Surrogate-model predictions

At the surrogate r2SCAN+rVV10 level, Fddd SrN6(113) on I-42d CuGaS2(101) shows a work of separation W_sep of 0.58 J m⁻².